Machine-learning estimates for known or invented materials

1. Rb2Cr4O13 [P21/c]: ML-HSE06 predicted E_gap 3.53 eV
2. C₂₂H₂₃ClN₂Te₃ [#1]: ML-HSE06 predicted E_gap 2.48 eV
3. SnIrCl₅ [#4]: ML-HSE06 predicted E_gap 3.25 eV
4. Sr₃Nd₄O₉ [#9]: ML-HSE06 (remark: 4f levels left out) predicted E_gap 5.15 eV